Surrogate-model predictions

Compound  Space group  Case  Functional  Remark  Result
monoclinic HfO2  -  Li on Hf's site next to Y on Hf's site  ML-estimated HSE06  shallow levels aren't counted  thermodynamic +1/0 level above the valence band 0.49 eV
wurtzite GaN  P63mc  Zr in place of one Ga atom paired with a Li interstitial  ML-predicted HSE06  -  binding energy (positive if they attract) (between neutral defects) -0.37 eV